Properties predicted by machine learning.

We ran ML-r²SCAN on the Y2Sr2NaAsS4 (0 0 1) surface (C2/m, #12) and found that its surface energy per unit area is 0.61 J/m^2.

When the (10-17) surface of CaCu2InSiSe4 (R3m) is calculated with ML-r2SCAN+rVV10, the surface energy per unit area is 0.46 J/m^2.